Surrogate-model predictions

film of 3C-Ag(110) on NaCl-type LiI(100) | ML-r2SCAN+rVV10 (remark: this method failed a lab check: work of separation) | W_sep: 0.51 J/m2
film of bct In(110) on tetragonal PbClF(001) | ML-r2SCAN+rVV10 (remark: this method failed a lab check: work of separation) | W_sep: 0.28 J/m2
Ru(0001)/N-terminated Ti3AlN(001) (antiperovskite structure) stack | ML-r2SCAN+rVV10 (remark: this method has passed no lab check, and failed one on pairs that react) | W_sep: 4.51 J/m2
Fm-3m HoTe(100) on P63/mmc PtSb(10-11) | ML-r2SCAN+rVV10 | W_sep: 1.76 J/m2
Pm-3m YZn(100) on R-3 ZnTiO3(0001) | ML-r2SCAN+rVV10 (remark: this method failed a lab check: work of separation) | W_sep: 2.75 J/m2
film of hexagonal Re(10-11) on rhombohedral CsICl2(01-12) | ML-r2SCAN+rVV10 (remark: this method failed a lab check: work of separation) | W_sep: 2.01 J/m2
film of cubic Mo3Si(110) on orthorhombic BaZnF4(010) | ML-r2SCAN+rVV10 (remark: this method failed a lab check: work of separation) | W_sep: 0.79 J/m2
Fdd2 PtF4(010) on Fm-3m AgCl(100) | ML-r2SCAN+rVV10 | W_sep: 0.73 J/m2
film of 3C-Ag(110) on trigonal SiO2(10-11) | ML-r2SCAN+rVV10 (remark: this method failed a lab check: work of separation) | W_sep: 1.41 J/m2
Pm-3m Pd3Sn(111) on R-3m RbSmO2(0001) | ML-r2SCAN+rVV10 (remark: this method failed a lab check: work of separation) | W_sep: 0.49 J/m2
Im-3m Nb(110) on F-43m ZnTe(110) | ML-r2SCAN+rVV10 (remark: this method failed a lab check: work of separation) | W_sep: 1.93 J/m2
film of rhombohedral RbLuSe2(10-14) on orthorhombic BiNbO4(010) | ML-r2SCAN+rVV10 | W_sep: 0.5 J/m2
film of monoclinic Te2O5(001) on rhombohedral GeTe(11-20) | ML-r2SCAN+rVV10 | W_sep: 0.67 J/m2
P4/nmm ZrSiSe(001) on P-1 Mg2V2O7(001) | ML-r2SCAN+rVV10 (remark: this method failed a lab check: work of separation) | W_sep: 0.31 J/m2
film of orthorhombic Y4C5(010) on orthorhombic IrSi(010) | ML-r2SCAN+rVV10 | W_sep: 3.3 J/m2
Fm-3m Co(100) on Fm-3m Cu(111) | ML-r2SCAN+rVV10 | W_sep: 3.59 J/m2